SrTaO3 (R3); ML-r2SCAN meta-GGA; reflectivity at the dip: 1.0 %
Ra2CoF6 (Cmce), at 300 K; ML-r2SCAN+U; lattice thermal conductivity including grain-boundary scattering (100 nm grains): 1.39 W/m-K
CsNaO (R3m); ML-r2SCAN with spin–orbit coupling; valence-band spin splitting: 0.20 meV
EuBeH4 (Pnma); ML-r2SCAN meta-GGA; DOS effective mass md* of the conduction band: 1.27 m_0
TaNbVO6 (P-31c); ML-r2SCAN+U shifted to the HSE06 gap; birefringence at a wavelength of 589 nm: 0.49
Hf2GeO2 (C2); ML-r2SCAN meta-GGA; DOS at EF: 0.121 per eV per atom
C10H9AgF3N3O3S (P-1); ML-r2SCAN+rVV10; E(VB) − E(VB−1): 0.055 eV
Ag2CrTi2S6 (C2/m), antisite chromium on the titanium sublattice (Cr_Ti), at the chemical potential limit most favorable to the defect; ML-r2SCAN with HSE06 band edges (remark: further charges may be stable); defect formation energy at the valence band maximum (q = +1): 0.34 eV
Sr2Pd4GaSn3 (P4mm); ML-r2SCAN meta-GGA; R(650 nm): 68.9 %
Tl2NaCoF6 (C2/m); ML-r2SCAN+U shifted to the HSE06 gap; real part of the complex refractive index at 589 nm: 1.78
YFeCl5 (C2/c); ML-r2SCAN+U shifted to the HSE06 gap; Abbe number (νd): 33.6
C6H10NO5Cr (R32); ML-r2SCAN+rVV10; ρ_calc: 1.78 g/cm3